Approximate values from a learned model for real and hypothetical materials (not calculations).

Crystal  Method  Remark  Ideal work of separation [J/m^2]
cubic ZrO$_{2}$(110)/ZnCN$_{2}$(110) junction  ML-r2SCAN+rVV10  this method failed a lab check  1.20
LaZn$_{5}$(0001)/Ba$_{2}$PbO$_{4}$(001) junction  ML-r2SCAN+rVV10  this method failed a lab check  1.87
Fm-3m Co2MnSi(110) on P21/c TaON(11-1)  ML-r2SCAN+rVV10  this method failed a lab check  2.02
Fm-3m SrTe(100) on I41md NbP(001)  ML-r2SCAN+rVV10  this method failed a lab check  1.58
R-3m Ba3V2O8(01-12) on R-3c LaAlO3(10-14)  ML-r2SCAN+rVV10  this method failed a lab check  1.33
Pm-3m MgAg(110) on Pa-3 MgTe2(110)  ML-r2SCAN+rVV10  this method failed a lab check  1.17
CuBS$_{2}$(101)/Ni$_{3}$Sn$_{4}$(001) junction  ML-r2SCAN+rVV10  this method failed a lab check  1.33
P63/mmc Co(10-11) on P21/c Sr2B2O5(001)  ML-r2SCAN+rVV10  this method failed a lab check  1.05
P42/n Zr3Si(100) on R-3m BaSiF6(11-20)  ML-r2SCAN+rVV10  this method failed a lab check  0.69
CaO(100)/BaTiSi$_{3}$O$_{9}$(11$\bar{2}$0) junction  ML-r2SCAN+rVV10  this method failed a lab check  1.11
Fm-3m Ar(100) on I41/amd TaBO4(110)  ML-r2SCAN+rVV10  this method failed a lab check  0.14
ThOS(001)/MoSi$_{2}$(001) junction  ML-r2SCAN+rVV10  this method failed a lab check  1.14
AlInP$_{2}$(100) [zincblende (110)]/BP(110) junction, lattice match 2  ML-r2SCAN+rVV10  this method failed a lab check  1.61
SrBi$_{2}$O$_{4}$(100)/KAs(001) junction  ML-r2SCAN+rVV10  this method failed a lab check  0.27
SrCaSn(100)/ilmenite-type CaSnO$_{3}$(0001) junction  ML-r2SCAN+rVV10  this method failed a lab check  1.56
Pm-3m ZrRu(100) on I-42d CuInSe2(110)  ML-r2SCAN+rVV10  this method failed a lab check  2.68
NbO(110)/SnWO$_{4}$(010) junction  ML-r2SCAN+rVV10  this method failed a lab check  1.48
SrO(100)/Pd(111) junction  ML-r2SCAN+rVV10  this method failed a lab check  1.22
KLuS$_{2}$(10$\bar{1}$4)/CaCd$_{2}$P$_{2}$(10$\bar{1}$1) junction, lattice match 3  ML-r2SCAN+rVV10  this method failed a lab check  0.76
Ibam SiS2(010) on P63/mmc BN(0001)  ML-r2SCAN+rVV10  this method failed a lab check  0.23
Ti$_{3}$AlC$_{2}$(0001)/ZnSe$_{2}$(110) junction  ML-r2SCAN+rVV10  this method failed a lab check  4.16
PbSe(110)/Gd$_{2}$Ti$_{2}$O$_{7}$(110) junction  ML-r2SCAN+rVV10  this method failed a lab check  0.47
CsHgF$_{3}$(100)/tetragonal BaTiO$_{3}$(100) junction  ML-r2SCAN+rVV10  this method failed a lab check  1.82
F-43m BN(110) on R-3m GeSb2Te4(0001)  ML-r2SCAN+rVV10  this method failed a lab check  0.28